Estimates for ideal, clean interfaces

rhombohedral Al2O3(01-12)/SmSI(0001) by ML-r2SCAN+rVV10 => interface separation energy 0.27 J/m²